Surrogate-model predictions

{"formula": "HfZrO4", "sg": "Pc", "case": "Ti-on-Hf substitution and a single Cd atom replacing Hf on neighbouring sites, an ordered alloy", "xc": "ML-HSE06", "energy lowering upon pairing, Cd_Hf(+1) + Ti_Hf(+1) → Cd_Hf–Ti_Hf(+2) [eV]": 0.29}
{"formula": "4H-SiC", "case": "Ga on C's site next to a vacancy of C", "xc": "ML-estimated HSE06", "remark": "shallow levels aren't counted", "+1/0 thermodynamic level (from VBM) [eV]": 1.94}
{"formula": "ZrO2", "case": "Si in interstitial configuration [+2], monoclinic", "xc": "ML-predicted HSE06", "migration energy [eV]": 2.59}
{"formula": "germanium", "case": "Ga on Ge's site next to Mo on Ge's site", "xc": "ML-HSE06", "charge-conserving binding energy for Ga_Ge(-1) + Mo_Ge(+2) → Ga_Ge–Mo_Ge(+1) [eV]": 0.82}
{"formula": "sapphire (Al2O3)", "case": "nearest-neighbour configuration of one Sn atom in place of a host Al atom and Li at a site normally held by Al", "xc": "ML-HSE06", "remark": "shallow levels aren't counted", "location of ε(+2/+1) above the valence band edge [eV]": 0.37}
{"formula": "ferroelectric orthorhombic HfO₂", "case": "complex of a Ti-for-Hf substitution and a vanadium interstitial", "xc": "ML-HSE06", "remark": "shallow levels aren't counted", "(+3/+2) charge transition level above the VBM [eV]": 2.68}
{"formula": "zinc-blende GaAs", "case": "Na interstitial with a vacancy left by a missing As atom as its nearest neighbour", "xc": "surrogate HSE06", "charge-conserving binding energy for v_As(-1) + Na_i(+1) + e⁻ → v_As–Na_i(-1) [eV]": 0.94}
{"formula": "2H-WSe2", "case": "In on W's site next to Mn on W's site", "xc": "ML-predicted HSE06", "complex binding energy with E_F at the conduction band's bottom [eV]": -0.34}
{"formula": "diamond cubic elemental silicon", "sg": "Fd-3m", "case": "pair made of an interstitial vanadium atom and an Al substitutional", "xc": "ML-predicted HSE06", "binding energy (neutral pair from neutral constituents, isolated defects minus complex) [eV]": 1.69}
{"formula": "bulk 2H-MoS2", "case": "tin substituting for molybdenum beside niobium on the molybdenum site", "xc": "ML-estimated HSE06", "binding energy (positive if they attract) (Fermi level at the valence band's top) [eV]": -0.07}
{"formula": "hexagonal BN", "case": "K atom at an interstitial site beside B in place of one N atom", "xc": "ML-predicted HSE06", "energy gain upon B_N(-2) + K_i(+1) → B_N–K_i(-1) [eV]": 3.25}
{"formula": "monoclinic Ga2O3", "case": "F interstitial adjacent to the Mg_Ga substitutional defect", "xc": "surrogate HSE06", "binding energy (positive if they attract) (Fermi level at mid-gap) [eV]": -0.02}
{"formula": "2H-WS2", "case": "nearest-neighbour configuration of Hf occupying one W site and the O-on-S substitution", "xc": "ML-predicted HSE06", "remark": "shallow levels aren't counted", "position of the 0/-1 level above the VBM [eV]": 0.25}
{"formula": "In2O3", "case": "mobile interstitial B carrying total charge -1, bixbyite", "xc": "estimated r2SCAN", "migration barrier [eV]": 1.89}
{"formula": "wurtzite AlN", "case": "substitutional Ca on the Al site and interstitial K on neighbouring sites", "xc": "ML-HSE06", "binding energy of the pair in charge state +1 [eV]": 0.44}
{"formula": "diamond", "case": "lithium interstitial beside an antimony atom occupying a carbon site", "xc": "ML-estimated HSE06", "binding energy with the Fermi level at the conduction band's bottom [eV]": 3.33}